Estimates for ideal, clean interfaces

crystal, method, work per unit area to separate the interface into two free surfaces [J m⁻²]
P63/mmc Re(0001) on Fd-3m TiW(100) [bcc (100)], surrogate r2SCAN+rVV10, 4.85